Estimates, from a fitted model

Columns: ML-estimated average atomic volume [Å³]; ML-estimated Young modulus [GPa]
Cl₆PdTe₂ = 27, 21.4
GaKS₂ = 25, 37.4
Rh₈Si₆Sr₃ = 16.7, 199
MgH₂SeC₃ = 13.2, 31.8
AuBr₄Cs = 36, 12.3
RbCSe₀.₇S₀.₃O₃F₃ (P2₁/c, #14) = 15.8, 19.5
Ca₂Cl₅H₈KO₄ = 15.2, 27.7
GdMnIr4 = 16.5, 239
Ba9Gd6Ga2W3O30 = 15.0, 153
BrGd₈RhTe₁₃ = 29, 65
BiBr₃Gd₄O₂ = 25, 54
ErFO₃Ti = 12.1, 168
(CH3OH3)3Bi2I9 (P63/mmc) = 19.0, 14.0
Au₅Ru₄Yb₉ = 21, 79
HfGeS4 = 22, 61
GeH₆CI₃Sb₃ = 23, 16.3